Sc (0001) on matlockite-structured BiOCl (001) by ML-r²SCAN+rVV10 (remark: this method failed a lab check) → wetting angle θ 87 deg
Co₄O₈Zr (C2/m), at 300 K by ML-r2SCAN meta-GGA → median heat-carrier MFP 58 nm